Estimates for ideal, clean interfaces

Pnma Ir2Si(100) on Fm-3m CaF2(111) by ML-predicted r²SCAN+rVV10 (remark: this method failed a lab check: work of separation) → work of separation 0.43 J/m²
Pnma PtGe(011) on P63/mmc Ta2AlC(0001) by ML-predicted r²SCAN+rVV10 → work of separation 3.7 J/m²
Nd₂O₃(0001) [P3̄m1]/SnSe₂(0001) [P3̄m1] by ML-predicted r²SCAN+rVV10 → work of separation 0.54 J/m²
Fm-3m YB12(100) on Cm AlGa3N4(010) [wurtzite (11-20)] by ML-predicted r²SCAN+rVV10 (remark: this method failed a lab check: work of separation) → work of separation 3.38 J/m²
WC(101̄1) [P6̄m2]/BiOCl(001) [P4/nmm] by ML-predicted r²SCAN+rVV10 (remark: this method failed a lab check: work of separation) → work of separation 0.94 J/m²
NbIr(100) [P4/mmm]/Sr₂Ru₃O₁₀(101̄) [C2/m] by ML-predicted r²SCAN+rVV10 → work of separation 5.45 J/m²
CaHCl(001) [P4/nmm]/YFeO₃(001) [Pnma] by ML-predicted r²SCAN+rVV10 → work of separation 0.63 J/m²
P213 RhSi(100) on Fm-3m ThO2(111) by ML-predicted r²SCAN+rVV10 (remark: this method failed a lab check: work of separation) → work of separation 1.14 J/m²
Cu(111) [Fm3̄m]/LaSb(100) [Fm3̄m] by ML-predicted r²SCAN+rVV10 → work of separation 1.74 J/m²
Cmcm ZrSi2(010) on R-3m MoB2(10-14) by ML-predicted r²SCAN+rVV10 → work of separation 3.24 J/m²
NdTe(100) [Fm3̄m]/Bi₂Te₃(0001) [R3̄m] by ML-predicted r²SCAN+rVV10 (remark: this method failed a lab check: work of separation) → work of separation 0.58 J/m²
ZrPtGe(001) [Pnma]/MgGeN₂(100) [Pna2₁] by ML-predicted r²SCAN+rVV10 (remark: this method failed a lab check: work of separation) → work of separation 2.23 J/m²
NbFeSb(110) [F4̄3m]/GaSb(100) [F4̄3m] by ML-predicted r²SCAN+rVV10 → work of separation 1.83 J/m²
SrZrO₃(100) [Pm3̄m]/InGaO₃(112̄0) [P6₃/mmc] by ML-predicted r²SCAN+rVV10 → work of separation 2.25 J/m²
TiB(101) [Pnma]/MoP(101̄1) [P6̄m2] by ML-predicted r²SCAN+rVV10 → work of separation 4.12 J/m²
Ti₂N(210) [P4₂/mnm]/Ga₂O₃(011̄2) [R3̄c] by ML-predicted r²SCAN+rVV10 (remark: this method failed a lab check: work of separation) → work of separation 3.24 J/m²
Sr₂PdO₃(001) [Immm]/NaLuS₂(0001) [R3̄m] by ML-predicted r²SCAN+rVV10 → work of separation 0.73 J/m²
Cu₂SiSe₃(010) [Cc]/NaYS₂(101̄4) [R3̄m] by ML-predicted r²SCAN+rVV10 → work of separation 0.64 J/m²
Al(100) [Fm3̄m]/KBr(100) [Fm3̄m] by ML-predicted r²SCAN+rVV10 (remark: this method failed a lab check: work of separation) → work of separation 0.24 J/m²
I4/mmm Ca4As2O(001) on F-43m CdTe(110) by ML-predicted r²SCAN+rVV10 → work of separation 0.68 J/m²
Fm-3m Ir(100) on I4/mcm Mo2B(001) by ML-predicted r²SCAN+rVV10 → work of separation 7.02 J/m²
Cu₃Au(100) [Pm3̄m]/Gd₂BiO₂(103) [I4/mmm] by ML-predicted r²SCAN+rVV10 → work of separation 1.71 J/m²
TiGa₃(101) [I4/mmm]/MoO₂(100) [P2₁/c] by ML-predicted r²SCAN+rVV10 → work of separation 2.32 J/m²
Fm-3m NbN(100) on I-42d ZnSnP2(100) by ML-predicted r²SCAN+rVV10 (remark: this method failed a lab check: work of separation) → work of separation 1.04 J/m²
HfN(100) [Fm3̄m]/Na₂PtO₂(010) [Immm] by ML-predicted r²SCAN+rVV10 (remark: this method failed a lab check: work of separation) → work of separation 1.9 J/m²
Ru(101̄0) [P6₃/mmc]/NaInSe₂(101̄4) [R3̄m] by ML-predicted r²SCAN+rVV10 (remark: this method failed a lab check: work of separation) → work of separation 1.99 J/m²
Cmcm ScGe(001) on Pbcn Mo2C(010) by ML-predicted r²SCAN+rVV10 → work of separation 3.32 J/m²
GeO₂(110) [P4₂/mnm]/BaTiO₃(110) [P4mm] by ML-predicted r²SCAN+rVV10 → work of separation 0.99 J/m²
MgAu(111) [Pm3̄m]/Ag(111) [Fm3̄m] by ML-predicted r²SCAN+rVV10 → work of separation 2 J/m²
Ni(111) on MoO3(100) (molybdite structure) by ML-predicted r²SCAN+rVV10 (remark: this method failed a lab check: a work of adhesion's change between two substrates) → work of separation 1.21 J/m²
Sc₂C(0001) [P3̄m1]/Ba₃In₂O₆(001) [I4/mmm] by ML-predicted r²SCAN+rVV10 (remark: this method failed a lab check: work of separation) → work of separation 3.12 J/m²
TaSi₂(101̄0) [P6₄22]/CuTe(001) [Pmmn] by ML-predicted r²SCAN+rVV10 → work of separation 1.2 J/m²